Hg2KO4P [Pbam] by ML-r2SCAN -> hole mass 0.84 m_e
Al3Cu4Ge [Pmm2] by ML-r2SCAN -> formation energy -0.09 eV per atom
Al3Br3Cl12PbSn2 [P-1] by ML-r2SCAN+rVV10 -> electron effective mass 2.26 electron masses
Ca0.5Ba0.5HfO3/SrZrO3 heterojunction, pseudomorphic on PbTiO3(001) by an ML model of a dielectric-dependent hybrid + spin-orbit coupling (remark: this method failed a lab check) -> hole barrier from the first layer into the second 0.05 eV